A fitted model's guesses (not simulated directly)

## Tm/AlGaN2(0001) contact
ML-r2SCAN meta-GGA results
interfacial energy per unit area (γ_int): -2.46 J m⁻²

## Nb5Si3/c-BN(110) contact
ML-r2SCAN meta-GGA results
interfacial energy per unit area (γ_int): 3.99 J m⁻²

## Pt3Sn/InP(001) contact
ML-r2SCAN meta-GGA results
interfacial energy per unit area (γ_int): 0.12 J m⁻²

## PtGa2/InGaAs2(001) contact
ML-r2SCAN meta-GGA results
interfacial energy per unit area (γ_int): 0.85 J m⁻²

## W/CdS(000-1) contact
ML-r2SCAN meta-GGA results
interfacial energy per unit area (γ_int): 1.38 J m⁻²

## Zr2Cu on CdSe(10-10)
ML-r2SCAN meta-GGA results
interfacial energy per unit area (γ_int): -0.66 J m⁻²

## HfNi2Si2/ZnO(000-1) contact
ML-r2SCAN meta-GGA results
interfacial energy per unit area (γ_int): -1.83 J m⁻²

## VN/InAlP2(110) contact
ML-r2SCAN meta-GGA results
interfacial energy per unit area (γ_int): 0.90 J m⁻²

## TiNi3/AlGaSb2(001) contact
ML-r2SCAN meta-GGA results
interfacial energy per unit area (γ_int): 0.99 J m⁻²

## Eu/Ge(110) contact
ML-r2SCAN meta-GGA results
interfacial energy per unit area (γ_int): -2.06 J m⁻²

## CrSi/Si(001) contact, with interfacial Ag
ML-r2SCAN meta-GGA results
interfacial energy per unit area (γ_int): 1.58 J m⁻²

## Yb3Ge5 on diamond(111)
ML-r2SCAN meta-GGA results
interfacial energy per unit area (γ_int): 3.55 J m⁻²

## Ru/CdS(000-1) contact
ML-r2SCAN meta-GGA results
interfacial energy per unit area (γ_int): 1.16 J m⁻²

## LuSi/AlN(10-10) contact
ML-r2SCAN meta-GGA results
interfacial energy per unit area (γ_int): 1.85 J m⁻²

## Dy on SiGe(110)
ML-r2SCAN meta-GGA results
interfacial energy per unit area (γ_int): -2.46 J m⁻²

## Nb6C5/4H-SiC(000-1) contact
ML-r2SCAN meta-GGA results
interfacial energy per unit area (γ_int): 1.49 J m⁻²